Task: estimate the ML-r²SCAN result for triclinic Zr2NiZn (P-1).
Answer: ε_2 at 0.75 eV excluding the intraband (Drude) term 58

Task: estimate the ML-r²SCAN result for triclinic Ca6Cu2Sb11Au5 (P1).
Answer: ε_2 at 0.75 eV excluding the intraband (Drude) term 34

Q: What does ML-r²SCAN give for hexagonal TaAl3Zn2Co3CuMo2 (P6_3mc)?
A: The ε_2 at 0.75 eV excluding the intraband (Drude) term is 42.

Task: estimate the ML-r²SCAN result for GaNi12Ge19Bi (Amm2).
Answer: ε_2 at 0.75 eV excluding the intraband (Drude) term 51

Q: What does ML-r²SCAN give for tetragonal Rh3Ga (P4/mmm)?
A: The ε_2 at 0.75 eV excluding the intraband (Drude) term is 74.

Q: What does ML-r²SCAN give for tetragonal ordered Hf1.5Ti1.5Ta2Fe2 (I4/mmm)?
A: The ε_2 at 0.75 eV excluding the intraband (Drude) term is 52.

Task: estimate the ML-r²SCAN result for Pd8InTe2 (P4mm).
Answer: ε_2 at 0.75 eV excluding the intraband (Drude) term 54

Q: What does ML-r²SCAN give for trigonal Y3Li2Ni (P-3m1)?
A: The ε_2 at 0.75 eV excluding the intraband (Drude) term is 47.

Q: What does ML-r²SCAN give for tetragonal La2RhCu3In4 (P-4m2)?
A: The ε_2 at 0.75 eV excluding the intraband (Drude) term is 48.

Task: estimate the ML-r²SCAN result for tetragonal Ba9In4 (I4/m).
Answer: ε_2 at 0.75 eV excluding the intraband (Drude) term 27

Q: What does ML-r²SCAN give for orthorhombic CuIr3Si2 (Cmmm)?
A: The ε_2 at 0.75 eV excluding the intraband (Drude) term is 24.

Q: What does ML-r²SCAN give for tetragonal HfFSi2P2 (P4mm)?
A: The ε_2 at 0.75 eV excluding the intraband (Drude) term is 9.

Task: estimate the ML-r²SCAN result for monoclinic La6As2In (C2/m).
Answer: ε_2 at 0.75 eV excluding the intraband (Drude) term 41

Q: What does ML-r²SCAN give for Sc2CS (P63/mmc)?
A: The ε_2 at 0.75 eV excluding the intraband (Drude) term is 0.9.

Task: estimate the ML-r²SCAN result for tetragonal MgCo4Al8 (I4/mmm).
Answer: ε_2 at 0.75 eV excluding the intraband (Drude) term 54

Q: What does ML-r²SCAN give for Mg9Sc3TiGa3Co8 (Cm)?
A: The ε_2 at 0.75 eV excluding the intraband (Drude) term is 44.

Q: What does ML-r²SCAN give for orthorhombic BaAg3In3 (Pmmn)?
A: The ε_2 at 0.75 eV excluding the intraband (Drude) term is 60.

Task: estimate the ML-r²SCAN result for Mg3Pt2Ga (P4/mmm).
Answer: ε_2 at 0.75 eV excluding the intraband (Drude) term 59

Q: What does ML-r²SCAN give for orthorhombic NbPt5 (Cmmm)?
A: The ε_2 at 0.75 eV excluding the intraband (Drude) term is 55.

Q: What does ML-r²SCAN give for tetragonal Cu4In5Ca (P4/mmm)?
A: The ε_2 at 0.75 eV excluding the intraband (Drude) term is 54.

Task: estimate the ML-r²SCAN result for orthorhombic Zn2Rh3Mg (Cmmm).
Answer: ε_2 at 0.75 eV excluding the intraband (Drude) term 24

Q: What does ML-r²SCAN give for orthorhombic ordered NiSn0.5Si0.5 (Pbcm)?
A: The ε_2 at 0.75 eV excluding the intraband (Drude) term is 32.

Q: What does ML-r²SCAN give for tetragonal Nb3VRu4 (P4/mmm)?
A: The ε_2 at 0.75 eV excluding the intraband (Drude) term is 55.

Q: What does ML-r²SCAN give for tetragonal SbNi9Sn2 (P4/mmm)?
A: The ε_2 at 0.75 eV excluding the intraband (Drude) term is 57.

Task: estimate the ML-r²SCAN result for hexagonal CaLaNi4Si2 (P-6m2).
Answer: ε_2 at 0.75 eV excluding the intraband (Drude) term 14

Q: What does ML-r²SCAN give for tetragonal ScAgAu2 (P4/mmm)?
A: The ε_2 at 0.75 eV excluding the intraband (Drude) term is 36.

Q: What does ML-r²SCAN give for hexagonal Ta5AuC4 (P6_3/mmc)?
A: The ε_2 at 0.75 eV excluding the intraband (Drude) term is 56.

Task: estimate the ML-r²SCAN result for orthorhombic CePd3C3O3 (Pmn2_1).
Answer: ε_2 at 0.75 eV excluding the intraband (Drude) term 7

Q: What does ML-r²SCAN give for tetragonal CuNi3Ge3SbSe4 (P4/mbm)?
A: The ε_2 at 0.75 eV excluding the intraband (Drude) term is 31.

Q: What does ML-r²SCAN give for rhombohedral La4Ni2Cu (R3)?
A: The ε_2 at 0.75 eV excluding the intraband (Drude) term is 61.

Task: estimate the ML-r²SCAN result for La5ZnGe3 (P63/mcm).
Answer: ε_2 at 0.75 eV excluding the intraband (Drude) term 32

Q: What does ML-r²SCAN give for trigonal Y2Co6Si (P-3m1)?
A: The ε_2 at 0.75 eV excluding the intraband (Drude) term is 53.